Values estimated by a neural network for possibly hypothetical materials (not first-principles results):

When monoclinic Rb3CeAc2Te6 (rubidium cerium actinium telluride) [C2/m, no. 12] is calculated with ML-r2SCAN+rVV10, the electron density of states mass is 16.3 m_e.
We ran ML-r2SCAN+rVV10 on orthorhombic AgBr3 (silver bromide) [Cmc21, no. 36] and found that its hole mass (along c) is 1.08 m_e.
When orthorhombic Rb2FeWBr8 (rubidium iron tungsten bromide) [P212121, no. 19] is calculated with ML-HSE, the predicted least direct gap is 1.55 eV.
We ran ML-r²SCAN on trigonal CuNa5O2Te [P-31c, no. 163] (evaluated at temperature T = 300 K) and found that its lattice thermal conductivity in 100 nm grains is 1.48 W/(m K).
When orthorhombic Fr2BiI5O15 [Aem2, no. 39] is calculated with ML-HSE, the predicted least direct gap with spin-orbit coupling is 3.96 eV.
When monoclinic Ba3Li2Te4 (barium lithium telluride) [C2/m, no. 12] is calculated with ML-r2SCAN and r2SCAN+rVV10, the highest polar longitudinal frequency is 331 cm-1.
When Y4Ag4Te2SeSO4 [P1] is calculated with ML-r²SCAN, the total infrared intensity is 9304 km/mol.
We ran ML-r2SCAN+U on LaCoIO6 [Pnna] and found that its net moment is 0.000 μB/atom.